These calculated values have been blurred a little, so none is exact

[approximate HSE06] o-HfO₂ (space group Pca2₁, No. 29), Mg–Mg complex (Mg_Hf–Mg_Hf) (remark: the host may rearrange around Mg_Hf–Mg_Hf(0); the host may rearrange around Mg_Hf(0)): binding energy (positive if they attract) (between neutral defects) = 1.6 eV